Approximate values from a learned model for materials that may not exist (not calculations).

With ML-r2SCAN, we obtain for Y3Zr8Ti21Co14Ir2 in C2/m a maximum Drude plasma frequency of 2.42 eV. Calculations on NbIr2B2 in R3m with ML-r2SCAN yield a maximum Drude plasma frequency of 4.87 eV. Calculations on Al₅WLa₄ in P4/mmm with ML-r2SCAN yield a maximum Drude plasma frequency of 3.20 eV. With ML-r2SCAN, we obtain for VWSi2 in Pm a maximum Drude plasma frequency of 3.94 eV. With ML-r2SCAN, we obtain for Sn₂CuSr₃O₉ in P3̄m1 a maximum Drude plasma frequency of 1.57 eV. Calculations on Pt₂LiH₇ in I4/mmm with ML-r2SCAN yield a maximum Drude plasma frequency of 5.85 eV. With ML-r2SCAN, we obtain for Pt₉Sn₂Zn₃Nb₆Mn₆ in P4/mmm a maximum Drude plasma frequency of 3.16 eV. Calculations on Ag₅CuS₄ in P1̄ with ML-r2SCAN+rVV10 yield a maximum Drude plasma frequency of 2.63 eV. With ML-r2SCAN, we obtain for Co₆RuV in P6̄m2 a maximum Drude plasma frequency of 3.69 eV. With ML-r2SCAN, we obtain for RhV₃Al₃Ca₄Li in Cmmm a maximum Drude plasma frequency of 2.63 eV. With ML-r2SCAN, we obtain for MgSrLa in P6₃/mmc a maximum Drude plasma frequency of 2.72 eV. With ML-r2SCAN, we obtain for Y3Ir7Al2 in R-3m a maximum Drude plasma frequency of 2.43 eV. Calculations on Ni₂Hf₂Mg in I4/mmm with ML-r2SCAN yield a maximum Drude plasma frequency of 4.17 eV. Calculations on PdRu₄Zr₅ in P4/mmm with ML-r2SCAN yield a maximum Drude plasma frequency of 4.35 eV. Calculations on Zr₅La in P6/mmm with ML-r2SCAN yield a maximum Drude plasma frequency of 3.60 eV. Calculations on Sn₂CoPr in Pmmn with ML-r2SCAN yield a maximum Drude plasma frequency of 2.70 eV. Calculations on Zn₅Pd₄Ti in P4/mmm with ML-r2SCAN yield a maximum Drude plasma frequency of 4.84 eV. Calculations on Cu₄Sc₃Ge₄ in Immm with ML-r2SCAN yield a maximum Drude plasma frequency of 3.76 eV. Calculations on CaSr₂ in C2/m with ML-r2SCAN+rVV10 yield a maximum Drude plasma frequency of 2.59 eV. Calculations on Ru₂Cd₄SrBa in Cmcm with ML-r2SCAN yield a maximum Drude plasma frequency of 3.10 eV. Calculations on Pt₂NiSb₃ in P6₃/mmc with ML-r2SCAN yield a maximum Drude plasma frequency of 5.89 eV. Calculations on Mo₅SiAl₂ in I4/mcm with ML-r2SCAN yield a maximum Drude plasma frequency of 3.87 eV. Calculations on Pd8Ga2Sb in P63/mmc with ML-r2SCAN yield a maximum Drude plasma frequency of 4.74 eV. With ML-r2SCAN, we obtain for Mo3Al4Nb2 in C2 a maximum Drude plasma frequency of 3.18 eV. Calculations on AgHf₁₅Si₁₆ in Cm with ML-r2SCAN yield a maximum Drude plasma frequency of 2.80 eV. Calculations on SnIn₄Mg₃ in C2/m with ML-r2SCAN yield a maximum Drude plasma frequency of 7.87 eV. With ML-r2SCAN, we obtain for Yb₃Ge₈ in P1̄ a maximum Drude plasma frequency of 2.27 eV. Calculations on AuY₂Te in Cmcm with ML-r2SCAN+rVV10 yield a maximum Drude plasma frequency of 3.91 eV. Calculations on YbAl2Ge3 in Cmc21 with ML-r2SCAN yield a maximum Drude plasma frequency of 1.90 eV. With ML-r2SCAN, we obtain for Fe₂CrAl₃ in Cmmm a maximum Drude plasma frequency of 2.78 eV. With ML-r2SCAN, we obtain for Bi₃Sr₁₈Se₈O₁₆ in P6̄2m a maximum Drude plasma frequency of 1.35 eV. Calculations on Au₃Ba₃Si in C2/m with ML-r2SCAN yield a maximum Drude plasma frequency of 2.78 eV.